monoclinic RbSb2O4(PO4) [C2/c] | ML-r2SCAN | estimated band gap 3.20 eV
tetragonal V-Ni-Ir compound VNi2Ir [I-4m2] | ML-r2SCAN | shear modulus 118 GPa